Learned estimates of DFT results for possibly hypothetical materials.

MgTi$_2$CdAs$_4$ (space group P4mm) was studied in ML-r2SCAN, quasi-harmonic to first order, where its average linear CTE at 300 K (r2SCAN) equals 11.2 ppm/°C.
ZnPtO$_3$ (space group R-3) was studied in ML-DFT (r2SCAN), where its direction-averaged coefficient of linear thermal expansion (CLTE) at 300 K equals 7.1 ppm/°C.
Ac4La15Th9N27 (space group R-3m) was studied in ML-r2SCAN, quasi-harmonic to first order, where its average linear CTE at 300 K (r2SCAN) equals 7.9 ppm/°C.
Within ML-r2SCAN, quasi-harmonic to first order, AlTeO$_4$ (space group C2/m) is found to have an average linear CTE at 300 K (r2SCAN) of 6.0 ppm/°C.
CrO(AsO$_4$) (space group P2$_1$/c) was studied in ML-r2SCAN, quasi-harmonic to first order, where its average linear CTE at 300 K (r2SCAN) equals 10.8 ppm/°C.
ordered GaSb$_{0.75}$P$_{0.25}$ (space group P-43m) was studied in ML-r2SCAN+rVV10, where its direction-averaged coefficient of linear thermal expansion (CLTE) at 300 K equals 6.5 ppm/°C.
Within ML-r2SCAN+rVV10, quasi-harmonic to first order, LuGaO (space group P2$_1$/c) is found to have an average linear CTE at 300 K (r2SCAN) of 9.7 ppm/°C.
Within ML-r2SCAN, quasi-harmonic to first order, Hf6Ti2Si7Ge (space group Pmm2) is found to have an average linear CTE at 300 K (r2SCAN) of 8.1 ppm/°C.